Surrogate-model predictions:

hafnium mercury nitride (Hf₃HgN) (P-3m1), neutral mercury vacancy (V(Hg)), Hg-rich limit; ML-DFT (r2SCAN); Δμ_tot 0.0 Bohr magnetons
Co2MoSi (Fm-3m), neutral Mo vacancy, Mo-rich; ML-DFT (r2SCAN); Δμ_tot -3.0 Bohr magnetons
intermetallic PtSn₃ (P-4m2), neutral tin vacancy (V(Sn)), Sn-rich limit; ML-DFT (r2SCAN); Δμ_tot 0.0 Bohr magnetons
intermetallic Mn₂AuAl (F-43m), neutral gold vacancy (V(Au)), Au-rich limit; ML-DFT (r2SCAN); Δμ_tot 0.0 Bohr magnetons
zinc iron oxide (ZnFe₇O₁₂) (Im-3), neutral oxygen vacancy (V(O)), O-rich limit; ML-r2SCAN+U; Δμ_tot 0.6 Bohr magnetons
calcium ruthenium oxide (Ca₂Ru₇O₁₆) (R-3), neutral oxygen vacancy (V(O)), O-rich limit; ML-DFT (r2SCAN); Δμ_tot 0.0 Bohr magnetons
ScRhO3 (Pnnm), neutral Sc vacancy, Sc-rich; ML-r2SCAN+U; Δμ_tot 2.1 Bohr magnetons
scandium gallium oxide (Sc₆Ga₄O₁₅) (Fddd), neutral oxygen vacancy (V(O)), O-rich limit; ML-DFT (r2SCAN); Δμ_tot 0.0 Bohr magnetons
thallium tin sulfide (TlSnS₄) (C2/c), neutral thallium vacancy (V(Tl)), Tl-rich limit; ML-r2SCAN+rVV10; Δμ_tot 0.7 Bohr magnetons
KV(HScO₃)₂ (Cmc2₁), neutral potassium vacancy (Vac(K)), K-rich limit; ML-r2SCAN+U; Δμ_tot 0.7 Bohr magnetons
strontium platinum oxide (Sr₂PtO₄) (P2₁/c), neutral oxygen vacancy (V(O)), O-rich limit; ML-DFT (r2SCAN); Δμ_tot 0.0 Bohr magnetons
yttrium sulfide (YS) (Fm-3m), neutral yttrium vacancy (V(Y)), Y-rich limit; ML-DFT (r2SCAN); Δμ_tot 0.0 Bohr magnetons
Ti2MnPt3 (P4/mmm), neutral Pt vacancy, Pt-rich; ML-DFT (r2SCAN); Δμ_tot 0.0 Bohr magnetons
intermetallic Pd₂HfSn (Pmmn), neutral palladium vacancy (V(Pd)), Pd-rich limit; ML-DFT (r2SCAN); Δμ_tot 0.0 Bohr magnetons
yttrium sulfide (Y₂S₃) (I4₁md), neutral yttrium vacancy (V(Y)), Y-rich limit; ML-r2SCAN+rVV10; Δμ_tot 1.0 Bohr magnetons
Cu₈PW₂C₂ (Cm), neutral tungsten vacancy (V(W)), W-rich limit; ML-DFT (r2SCAN); Δμ_tot 0.0 Bohr magnetons
Sr₂Ca₄Mg₈Pt₇Au (R-3m), neutral calcium vacancy (V(Ca)), Ca-rich limit; ML-DFT (r2SCAN); Δμ_tot 0.0 Bohr magnetons
bismuth tin oxide (Bi₂SnO₄) (P-1), neutral oxygen vacancy (V(O)), O-rich limit; ML-r2SCAN+rVV10; Δμ_tot 0.0 Bohr magnetons
ruthenium iridium oxide (Ru₂IrO₆) (Pnnm), neutral oxygen vacancy (V(O)), O-rich limit; ML-DFT (r2SCAN); Δμ_tot 0.0 Bohr magnetons
intermetallic MnCu (Pm-3m), neutral copper vacancy (V(Cu)), Cu-rich limit; ML-DFT (r2SCAN); Δμ_tot 0.1 Bohr magnetons
nickel vanadium oxide (Ni₂V₂O₇) (C2/c), neutral vanadium vacancy (Vac(V)), V-rich limit; ML-DFT (r2SCAN); Δμ_tot 1.0 Bohr magnetons
barium nickel cobalt antimonide (BaNiCoSb₂) (P4/nmm), neutral cobalt vacancy (V(Co)), Co-rich limit; ML-DFT (r2SCAN); Δμ_tot 1.5 Bohr magnetons
MoB2 (I4/mmm), neutral Mo vacancy, Mo-rich; ML-DFT (r2SCAN); Δμ_tot 0.0 Bohr magnetons
SrEuVO₂Br₂ (I4mm), neutral bromine vacancy (Vac(Br)), Br-rich limit; ML-r2SCAN+U; Δμ_tot 0.7 Bohr magnetons